Machine-learning estimates, not calculations

[ML-predicted HSE06] rhombohedral LaAlO3 in R-3c, Hf on Al's site next to interstitial vanadium (V, which isn't a vacancy): pair binding energy (neutral pair from neutral constituents, energy released on pairing) = 0.99 eV
[surrogate HSE06] HfZrO4 in Pc, magnesium in place of one zirconium atom paired with an oxygen atom at an interstitial site, an ordered alloy: binding energy for E_F pinned at mid-gap = -0.12 eV